Machine-learning estimates, not calculations

Formula & Method & Remark & Result \\
\hline
film of hexagonal TiB2(10-12) on cubic CoAl(100) & ML-predicted r2SCAN+rVV10 & - & ideal work of separation (W_sep) 5.68 J m-2 \\
film of cubic Ir(110) on hexagonal Lu(10-11) & ML-predicted r2SCAN+rVV10 & - & ideal work of separation (W_sep) 5.59 J m-2 \\
Fm-3m ThN(111) on P4/mbm RbAlF4(100) & ML-predicted r2SCAN+rVV10 & this method failed a lab check: work of separation & ideal work of separation (W_sep) 0.78 J m-2 \\
film of cubic GaP(111)B on rhombohedral NaTmS2(0001) & ML-predicted r2SCAN+rVV10 & - & ideal work of separation (W_sep) 0.9 J m-2 \\
film of tetragonal MnIr(110) on tetragonal Hf3Te2(001) & ML-predicted r2SCAN+rVV10 & - & ideal work of separation (W_sep) 1.45 J m-2 \\
film of tetragonal TaP(001) on hexagonal Ti2InN(10-10) & ML-predicted r2SCAN+rVV10 & - & ideal work of separation (W_sep) 2.62 J m-2 \\
I41md TaAs(001) on P2/c MgWO4(010) & ML-predicted r2SCAN+rVV10 & this method failed a lab check: work of separation & ideal work of separation (W_sep) 2.41 J m-2 \\
film of tetragonal ZrSiS(001) on cubic AgSbF6(100) & ML-predicted r2SCAN+rVV10 & this method failed a lab check: work of separation & ideal work of separation (W_sep) 0.55 J m-2 \\
film of tetragonal In(101) on rhombohedral NiS(11-20) & ML-predicted r2SCAN+rVV10 & - & ideal work of separation (W_sep) 1.19 J m-2 \\
film of hexagonal MoN(11-20) on monoclinic ZrTe3(001) & ML-predicted r2SCAN+rVV10 & - & ideal work of separation (W_sep) 1.43 J m-2 \\
Fm-3m Ag(111) on Pm-3n Nb3Pt(111) & ML-predicted r2SCAN+rVV10 & - & ideal work of separation (W_sep) 2.93 J m-2 \\
interface between Au(111) and Al-terminated Ti2AlC(0001) & ML-predicted r2SCAN+rVV10 & this method has passed no lab check, and failed one on pairs that react & separation work 3.05 J m-2 \\